Approximate values: calculated results with some random noise added.

At the approximate r2SCAN meta-GGA level, the ΔE_seg (Si0.25Ge0.75 bulk → interface) for the Ge/Si0.25Ge0.75(001) heterojunction with an interfacial Ge or Si atom replaced by B (0.79×10¹⁴ cm⁻²) (remark: the alloy is an ordered stand-in) is about -0.06 eV.
The approximate HSE06 hybrid DFT ΔE_seg (GaAs bulk → interface) for Sb in place of As at the interface of In0.25Ga0.75As on GaAs(001) (1.56×10¹⁴ per cm²) is 0.0 eV.
In this work, the ΔE_seg (Si0.5Ge0.5 bulk → interface) for S incorporated on Ge or Si sites at the boundary between the Si0.5Ge0.5 layer and the underlying Si(001) (1.69×10¹⁴ cm⁻²) (remark: the alloy is an ordered stand-in) at the approximate HSE06 hybrid DFT level is about -0.08 eV.
The approximate r2SCAN meta-GGA energy of segregation from the silicon interior to the interface for interfacial Cl_i in Si0.5Ge0.5/Si(110) (0.6×10¹⁴ cm⁻²) (remark: the alloy is an ordered stand-in) is about -0.22 eV.
[approximate r2SCAN meta-GGA] The ΔE_seg (GaAs bulk → interface) for C in place of As at the interface of Al0.25Ga0.75As on GaAs(001) (0.78×10¹⁴ per cm²) is about -0.07 eV.
[approximate r2SCAN meta-GGA] The ΔE_seg (GaAs bulk → interface) for scandium sitting on aluminum or gallium sites where the AlAs layer meets the underlying GaAs(001) (1.56×10¹⁴ cm⁻²) is about -0.12 eV.
At the approximate HSE06 hybrid DFT level, the energy of segregation from the germanium interior to the interface for S substituting for Ge or Si at the Ge/Si(110) heterointerface (1.59×10¹⁴ cm⁻²) is about 0.0 eV.
Next is Cu_i at the In0.5Al0.5As/In0.5Ga0.5As(001) heterointerface (1.44×10¹⁴ cm⁻²), where approximate r2SCAN meta-GGA puts the ΔE_seg (In0.5Al0.5As bulk → interface) at about -0.13 eV.
Applied to Se incorporated on Ge or Si sites at the boundary between the Si0.75Ge0.25 layer and the underlying Si(110) (0.6×10¹⁴ cm⁻²) (remark: the alloy is an ordered stand-in), approximate r2SCAN meta-GGA gives the energy of segregation from the silicon interior to the interface as about -0.1 eV.
In this work, the ΔE_seg (GaAs bulk → interface) for substitutional O on the As site at the In0.25Ga0.75As/GaAs(001) interface (0.78×10¹⁴ cm⁻²) at the approximate r2SCAN meta-GGA level is about -0.45 eV.
In the approximate HSE06 hybrid DFT description of B in place of Ge or Si at the interface of Ge on Si(001) (1.69×10¹⁴ per cm²), the energy of segregation from the silicon interior to the interface is about -0.41 eV.
The approximate r2SCAN meta-GGA functional places the ΔE_seg (In0.5Ga0.5As bulk → interface) for substitutional Sb on the As site at the In0.5Al0.5As/In0.5Ga0.5As(001) interface (0.72×10¹⁴ cm⁻²) at about -0.05 eV.
[approximate HSE06 hybrid DFT] The ΔE_seg (GaN bulk → interface) for beryllium sitting on aluminum or gallium sites where the AlN layer meets the underlying GaN(0001) (2.85×10¹⁴ cm⁻²) is 0.0 eV.
When P in place of Ge or Si at the interface of Si0.5Ge0.5 on Ge(001) (1.55×10¹⁴ per cm²) (remark: the alloy is an ordered stand-in) is treated with approximate HSE06 hybrid DFT, the ΔE_seg (Si0.5Ge0.5 bulk → interface) is 0.03 eV.
Using approximate r2SCAN meta-GGA, we find that the ΔE_seg (Si0.75Ge0.25 bulk → interface) for Bi in place of Ge or Si at the interface of Si on Si0.75Ge0.25(001) (1.66×10¹⁴ per cm²) (remark: the alloy is an ordered stand-in) is -0.04 eV.
Approximate r2SCAN meta-GGA | substitutional Sn on the Si site at the GaP/Si(001) interface (0.84×10¹⁴ cm⁻²) | energy of segregation from the silicon interior to the interface | -0.1 eV
In approximate r2SCAN meta-GGA, the energy of segregation from the silicon interior to the interface associated with Zn incorporated on Ge or Si sites at the boundary between the Si0.75Ge0.25 layer and the underlying Si(110) (0.6×10¹⁴ cm⁻²) (remark: the alloy is an ordered stand-in) is about -0.22 eV.
For reference, the approximate r2SCAN meta-GGA ΔE_seg (Si0.5Ge0.5 bulk → interface) for interfacial Cu_i in Si0.5Ge0.5/Ge(001) (1.55×10¹⁴ cm⁻²) (remark: another sort of site lies lower; the alloy is an ordered stand-in) is about 0.0 eV.
